The numbers that follow are not calculations or measurements: all are machine-learned estimates of what the specified method would give. Some random noise has been added.

The pairwise binding energy that ML-HSE06 assigns to a single Zr atom replacing Sn and one Co atom in place of a host Sn atom on neighbouring sites in SnO (remark: all defects neutral) is -0.08 eV.
Here the pairwise binding energy for the nearest-neighbour configuration of substitutional Cl on the S site and the Si_Zn substitutional defect in zinc-blende ZnS (remark: all defects neutral) is given by ML-HSE06 as about 0.5 eV.
For an interstitial Cr atom immediately neighbouring one Ag atom in an interstitial position in zinc-blende BAs, the ML-HSE06 neutral-state binding energy is 0.8 eV.
We consider bixbyite Y2O3 with Te occupying one O site sitting right next to interstitial H, for which the ML-HSE06 neutral binding energy (referenced to the two isolated neutral defects, positive if pairing is favoured) is -0.1 eV.
With exchange and correlation described by ML-HSE06, the pair binding energy for substitutional H on the C site adjacent to As occupying one Si site in 3C-SiC (remark: all defects neutral) is 2.49 eV.
